Estimates from a network trained on simulations for possibly hypothetical materials

formula, symmetry, method, E_form [eV atom⁻¹]
tetragonal Ba3HfSc3O10, I4/mmm, ML-r²SCAN, -3.4